Approximate values from a learned model for real and hypothetical materials (not calculations)

Task: estimate the ML-r2SCAN+rVV10 result for monoclinic BaGaS4Y (P21/m, no. 11).
Answer: cohesive energy with spin-orbit coupling 5.00 eV/atom

Task: estimate the ML-r2SCAN result for orthorhombic B3IrW3 (Cmcm, no. 63).
Answer: cohesive energy with spin-orbit coupling 7.12 eV/atom

Task: estimate the ML-r2SCAN+rVV10 result for tetragonal Sb2SeSr6Te (I-4m2, no. 119).
Answer: cohesive energy with spin-orbit coupling 3.63 eV/atom

Q: What does ML-r2SCAN give for tetragonal Au2In6Sr (P4/mmm, no. 123)?
A: The cohesive energy with spin-orbit coupling is 2.78 eV/atom.